Estimates from a network trained on simulations for materials that may not exist (not first-principles results)

| formula | symmetry | case | functional | E_form [eV] |
|---|---|---|---|---|
| Y2Ni3CuSn4 | P-4m2, tetragonal | neutral Ni vacancy defect (Vac(Ni)), Ni-rich regime | ML-r2SCAN | 0.58 |